Values estimated by a neural network for possibly hypothetical materials:

With ML-RPBE, we obtain for TiIrSn₄(111) (#216) an E_ads of CO (RPBE) of -1.07 eV.

Calculations on Tb₇RuI₁₂(101̄1) (#148) with ML-r2SCAN+rVV10 yield a work function Φ of 3.78 eV.